Properties predicted by machine learning for possibly hypothetical materials.

TiVSi2Ni4 [P6_3/mmc] by ML-r2SCAN => mass per unit volume 6.81 g/cm^3
ordered CuGe0.2Si0.8 [I4/mmm] by ML-r2SCAN => mass per unit volume 6.15 g/cm^3